Output of a DFT surrogate for known or invented materials (not simulated directly).

crystal	space group	case	method	remark	result
YAl<sub>3</sub> (yttrium trialuminide)	Pm-3m	-	ML-LDA	-	predicted energy gap 0.0 eV
FeZn<sub>2</sub>MgO<sub>4</sub>	C2/m	-	ML-r2SCAN	-	static ε<sub>r</sub> 12
Bi2SiSe4	R-3m	-	ML-HSE06+D3	-	predicted energy gap 0.7 eV
W<sub>4</sub>Nb<sub>3</sub>Ta (001) surface	Pmmm	-	ML-r2SCAN+rVV10	-	surface energy γ 3.2 J/m2
Zr<sub>4</sub>Y<sub>4</sub>N<sub>7</sub>	P2/m	-	ML-r2SCAN	-	bulk modulus B 186 GPa
amorphous germanium-antimony-tellurium-sulfur (21 at.% Ge, 40 at.% Sb, 30 at.% Te and 9 at.% S)	-	-	ML-r2SCAN with HSE06's shift	a learned potential made the glass; this method failed a lab check	predicted optical gap E<sub>opt</sub> from Tauc extrapolation 0.4 eV
amorphous Ta<sub>25.4</sub>Mg<sub>5.6</sub>O<sub>69</sub>	-	-	ML-r2SCAN	a learned potential made the glass	ε<sub>s</sub> 18
MnMg<sub>2</sub>O<sub>4</sub>	Fd-3m	-	ML-r2SCAN	-	G 88 GPa
Nb<sub>3</sub>O<sub>2</sub>C (110) surface	P4<sub>1</sub>32	-	ML-RPBE	-	RPBE ΔE<sub>ads</sub>(*H) -0.8 eV
Sr<sub>3</sub>BaGe<sub>2</sub>	Pmc2<sub>1</sub>	temperature: 300	ML-r2SCAN	-	directionally averaged lattice thermal conductivity κ<sub>l</sub> at room temperature for a monoisotopic composition (Peierls–Boltzmann equation, r2SCAN) 0.8 W/(m K)
amorphous Al<sub>16.1</sub>Te<sub>13.9</sub>Y<sub>6</sub>Ca<sub>1.5</sub>O<sub>62.5</sub>	-	-	ML-r2SCAN with HSE06's shift	a learned potential made the glass; this method failed a lab check	predicted optical gap E<sub>opt</sub> from Tauc extrapolation 4.1 eV
Li2MgGeTe4	I-42m	(001) surface	ML-r2SCAN+rVV10	-	surface energy γ 0.4 J/m2
ReLa<sub>3</sub>O<sub>6</sub>Cl<sub>3</sub>	P6<sub>3</sub>/m	-	ML-r2SCAN+rVV10	-	electron effective mass 6 m_e
AcAl3Te6	P4/ncc	neutral Te vacancy, Te-rich	ML-r2SCAN	-	ΔE<sub>f</sub> 2.5 eV
Ga(010) on a β-gallia-structured Al<sub>2</sub>O<sub>3</sub>(100) substrate	-	-	ML-r2SCAN+rVV10 with HSE06 band edges	-	φ<sub>Bn</sub> 3.3 eV
CuSr<sub>8</sub>N<sub>4</sub>	R-3m	-	ML-r2SCAN	-	bulk resistivity at room temperature 55 micro-ohm cm